Surrogate-model predictions

## cubic ScAl₃(111) deposited on monoclinic NiPS₃(001)
ML-predicted r2SCAN+rVV10 results
remark: this method failed a lab check: work of separation
work per unit area to separate the interface into two free surfaces: 0.63 J/m^2

## body-centered cubic Mo(111) deposited on orthorhombic TiGe₂(010)
ML-predicted r2SCAN+rVV10 results
work per unit area to separate the interface into two free surfaces: 3.97 J/m^2